At the ML-r2SCAN meta-GGA level, Pd6ScSi4 (P-6m2, No. 187) shows an elastic constant (C33) of 240 GPa.
According to ML-r2SCAN+rVV10, Fm-3m LuS(100) on P42/mnm SnO2(100) has an interface dipole of -3.3 eV.